Machine-learning estimates, not calculations

rhombohedral RbTmO₂(10-14) on a hexagonal Nd₂O₃(01-11) substrate | estimated r2SCAN+rVV10 | work of separation 1.3 J/m²
bcc Mo(100) on a C15 NdMg₂(111) substrate | estimated r2SCAN+rVV10 | work of separation 3.17 J/m²
cubic HfW₂(110) on a cubic SrMg(100) substrate | estimated r2SCAN+rVV10 | work of separation 2.83 J/m²
Fm-3m Cu(100) on P-3m1 SnS2(0001) | estimated r2SCAN+rVV10 (remark: this method failed a lab check: work of separation) | work of separation 1.39 J/m²
orthorhombic Ta₅B₆(010) on a tetragonal TaP(001) substrate | estimated r2SCAN+rVV10 | work of separation 5.53 J/m²
cubic YZn(110) on an orthorhombic Sr₃GeO(100) substrate | estimated r2SCAN+rVV10 (remark: this method failed a lab check: work of separation) | work of separation 1.05 J/m²
zircon-type GdVO₄(110) on a hexagonal ZnO(10-10) substrate | estimated r2SCAN+rVV10 | work of separation 0.96 J/m²
hexagonal Hf(10-11) on a tetragonal NbP(101) substrate | estimated r2SCAN+rVV10 | work of separation 5.18 J/m²